| Compound | Symmetry | System | Functional | Remark | Result |
|---|---|---|---|---|---|
| rhombohedral Gd2GePb6Br3Cl11 | No. 166 | temperature: 300 | ML-r2SCAN+rVV10 | - | κL (avg., isotopically pure, 300 K, r2SCAN-BTE) 0.52 W/mK |
| (010)-oriented orthorhombic LiEr3ZrGa2S9 surface | No. 63 | - | ML-r2SCAN+rVV10 | 4f levels left out | E_vac − E_VBM 4.59 eV |